# ML-estimated compression modulus of Co₃NSi₃: 182 GPa
The ML-estimated bulk modulus of TiCuNiO4 is roughly 180 GPa.